# A fitted model's guesses for possibly hypothetical materials (not simulated directly)

ML-r2SCAN meta-GGA run on Pd alloyed with Si (T = 550 K) finished: ΔG_seg at grain boundaries = -0.94 eV
ML-r2SCAN with HSE06 band edges run on CsThS2F (space group P21/m), V_Cs, in the growth that favours it most (remark: further charges may be stable) finished: energy of defect formation with the Fermi level at the gap centre = 0.67 eV
ML-r2SCAN meta-GGA run on MnAlB4 (space group Cmmm), (010)-oriented surface finished: workfunction = 4.23 eV
ML-r2SCAN meta-GGA run on Au2NiS2 (space group Pmn21) finished: shear modulus G = 20.5 GPa
ML-r2SCAN meta-GGA run on MgScAlO4 (space group P21/m), (100)-oriented surface finished: E_vac − E_VBM = 6.28 eV
ML-r2SCAN meta-GGA run on SrAl3Si (space group P4/nmm) finished: bulk modulus B_0 = 61 GPa
ML-r2SCAN meta-GGA run on LaCuSnSe2S (space group Cmcm) finished: estimated band gap = 1.39 eV
ML-r2SCAN meta-GGA run on ScCo4Ru (space group F-43m), (100) surface finished: surface energy σ = 2.35 J/m²